Estimates, from a fitted model

For each compound: ML-estimated fundamental gap [electronvolts]; ML-estimated volume per atom [Å³ per atom]; ML-estimated shear modulus [GPa]; ML-estimated thermal conductivity [W/(cm K)]; ML-estimated Debye temperature [K]
Se0.99Te0.01 (R-3m) 1.8, 27.4, 10, 0.0121, 156
HgH4Re6BrNO2 1.6, 13.87, 33, 0.051, 229
LaCd3Sb3 0.14, 29.9, 22, 0.0147, 193
ZnHgSnS4 2.2, 23.6, 19, 0.0108, 217
K2AgLuCl6 5.0, 27.9, 10, 0.0064, 177
Br0.92Cl0.08 2.1, 32.9, 4.8, 0.0067, 118
NaAl4Ag3Se8 2.5, 24.2, 16, 0.0057, 206
ZnBa3(SeCl2)2 3.7, 29.1, 18, 0.0081, 211